ML-DFT (r2SCAN) predicts that NiCo2Mn5 (I4/mcm) has a states at Fermi level of 0.548 per eV per atom.
ML-DFT (r2SCAN) predicts that Mg3Pd5 (Fmmm) has an interband ε2 (3 eV) of 8.7.
ML-DFT (r2SCAN) predicts that Zr6VSb2 (P-62m) has a resistivity times mean free path of 32.7 ×10⁻¹⁶ Ω m².
ML-r²SCAN shifted to the HSE06 gap + spin-orbit coupling predicts that BiCaS2H (P4/nmm) has a birefringence at long wavelengths of 1.18.